Crystal	Symmetry	Theory	Lowest plasmon [eV]
V4AgC3	P63/mmc	ML-DFT-r2SCAN	11.3